ML estimates (not simulated directly):

According to ML-DFT-r2SCAN, amorphous SnO2–In2O3–HfO2 (68.9 mol% SnO2, 11.1 mol% In2O3, 20 mol% HfO2) (remark: a learned potential made the glass) has a static relative permittivity ε_r of 15.6.

At the ML-r2SCAN+rVV10 with HSE06 band edges level, I4/mcm Ta2Ni(211) on Pa-3 PtP2(100) (remark: this method failed a lab check) shows an electron barrier height of 0.97 eV.

At the ML-DFT-r2SCAN level, Ti3Hf on a-HfO2, with 7 O/nm² at the interface (remark: a learned potential made the glass; this method failed a lab check) shows a metal gate effective work function of 3.57 eV.

At the ML-r2SCAN+rVV10 level, the (010) surface of LaTaO4 (space group C2/c) shows a VBM depth below vacuum of 7.19 eV.

According to ML-r2SCAN+U, MgPtO3 (space group C2/c, no. 15) has a formation energy of -1.61 eV/atom.

At the ML-DFT-r2SCAN level, amorphous Co66Ni25Hf9 (at.%) (remark: a learned potential made the glass) shows an energy of formation of 0.00 eV/atom.

At the ML-DFT-r2SCAN level, a neutral Ca vacancy in Ca11Ti15Sn4Rh6 (space group P1) (Ca-rich) shows a defect formation energy of 1.47 eV.

According to ML-r2SCAN+D3, amorphous S75Si25 (remark: a learned potential made the glass) has an estimated electronic gap not counting tail states of 2.99 eV.